We used a machine-learned model to estimate what the named method would give for every value below; these are not calculations or measurements. Some random noise has been added.

The predicted pairing energy (neutral defects, energy cost of separating the pair) for Si on Ge's site next to Zn on Ge's site in diamond-cubic Ge (Fd-3m), using estimated HSE06 hybrid DFT, is about 0.14 eV.
In estimated HSE06 hybrid DFT, the trap binding energy (last interstitial only, all species neutral, positive if trapped) associated with the Ta_i defect trapped by a monovacancy with four Mg substituted in its first shell in α-Ge is 2.7 eV.
With exchange and correlation described by estimated HSE06 hybrid DFT, the binding energy E_b (positive means attraction) for neutral defects for the (Cr_Ge + In_Ge) complex in zinc-blende SiGe (an ordered alloy) is 0.7 eV.
The estimated HSE06 hybrid DFT binding energy (positive if they attract) (between neutral defects) for Zn on Ge's site next to Zr on Si's site in zinc-blende SiGe (F-43m, an ordered alloy) is about 1.4 eV.
For an extra titanium atom between lattice sites bound to a complex of one vacancy and one Al on adjoining lattice sites in diamond cubic Si, the estimated HSE06 hybrid DFT trapping energy (energy released when the neutral cluster binds one more neutral interstitial) is about 2.12 eV.
